ML-r²SCAN+rVV10 with HSE06 band edges predicts that Pnma Ni2Ge(001) on F-43m ZnS(100) (remark: this method failed a lab check) has an electron barrier of 1.80 eV.